# Machine-learning estimates (not simulated directly)

[ML-r2SCAN+rVV10] MgCd₃Te₈ [R-3, rhombohedral]: density = 6.32 g/cm³